crystal	symmetry	theory	remark	result
amorphous Si0.71Ta0.29O0.74N0.94	-	ML-r²SCAN+rVV10	a learned potential made the glass	mean bond distance 1.832 Å
In4IrCa2Ge3	P-4m2	ML-DFT (r2SCAN)	-	minimum plasma energy ħω_p 2.01 eV